Learned estimates of DFT results for possibly hypothetical materials (not simulated directly):

We ran ML-r²SCAN with HSE06 band edges on TaCr2 on a ZnO(0001) substrate (remark: this method failed a lab check) and found that its electron barrier is -0.60 eV. We ran ML-r²SCAN with HSE06 band edges on NiBi2 on an InP(100) substrate (remark: this method failed a lab check) and found that its electron barrier is 0.41 eV. We ran ML-r²SCAN with HSE06 band edges on Mo3Si on Ga2AsSb(110) (remark: this method failed a lab check) and found that its electron barrier is 0.09 eV. We ran ML-r²SCAN with HSE06 band edges on TiNi3 on an InGaAs2(110) substrate (remark: this method failed a lab check) and found that its electron barrier is -0.15 eV. When TiRe on an AlGaN2(10-10) substrate is calculated with ML-r²SCAN with HSE06 band edges (remark: this method failed a lab check), the electron barrier is 1.46 eV. We ran ML-r²SCAN with HSE06 band edges on Mo3Ge on a Si(111) substrate, with interfacial F (remark: this method failed a lab check) and found that its electron barrier is 0.48 eV. When MoSi2 on AlN(0001) is calculated with ML-r²SCAN with HSE06 band edges (remark: this method failed a lab check), the electron barrier is 2.83 eV. When AuCu on Si(001), with segregated Sc is calculated with ML-r²SCAN with HSE06 band edges (remark: this method failed a lab check), the electron barrier is 0.43 eV.